These calculated values have been blurred a little, so none is exact

1. low quartz (silica), O_i–O_i complex: approximate DFT-HSE06 binding energy (positive if they attract) (O_i(0) + O_i(0) → O_i–O_i(0)) 2.03 eV
2. wurtzite aluminum nitride (space group P63mc, No. 186), Ca_Al–Ga_Al complex: approximate DFT-HSE06 transition level above valence band (+1/0) 0.93 eV
3. β-silicon nitride (space group P63/m, No. 176), C_N–V_N complex: approximate DFT-HSE06 binding energy (positive if they attract) (Fermi level at the valence band's top) -0.96 eV
4. alpha-Al2O3 (space group R-3c), Ti on Al's site next to Y on Al's site: approximate DFT-HSE06 transition level above valence band (0/-1) 5.93 eV